Estimates, from a fitted model

For each compound: ML-estimated bandgap [eV]; ML-estimated hardness [GPa]; ML-estimated low-frequency dielectric constant; ML-estimated formation enthalpy [eV/atom]; ML-estimated Debye temperature [K]
orthorhombic CsZnBiTe3 [Cmcm, orthorhombic] | 0.84, 1.0, 17, -0.60, 130
Na0.98Cs0.02NdS3 | 2.36, 2.0, 14, -1.64, 254
YbAs2GaO8 | 3.89, 7.4, 9, -2.19, 401
Tl2TiCl6 [I4/mmm] | 2.32, 0.9, 16, -1.52, 158
orthorhombic K0.2Na0.8TiAsO5 [Pna2_1, orthorhombic] | 3.28, 5.3, 18, -2.35, 478
BiSe0.23Te0.77Br | 0.66, 0.8, 34, -0.45, 136
La3HgAlSe7 | 2.13, 3.4, 16, -1.71, 212
TlAuCl3 | 1.95, 0.69, 11, -0.67, 111
AgAl0.96Ga0.04Te2 | 2.17, 1.9, 9, -0.43, 186
Dy2AgO5 | 1.91, 7.9, 15, -2.63, 362
Cu2SiO4 | 2.60, 7.4, 7.6, -1.79, 479
hexagonal ScI3O12 [P6_3/m, hexagonal] | 3.58, 3.3, 9, -0.74, 296
HgMo2C6N5O5 | 3.32, 2.6, 5.9, -0.42, 216
Rb2La3KS6 | 3.74, 1.7, 11, -2.14, 247
BaP12Fe4 | 0.25, 11, 28, -0.55, 649
cubic Cd0.85Mg0.15Te [F-43m, cubic] | 1.78, 0.9, 10, -0.58, 159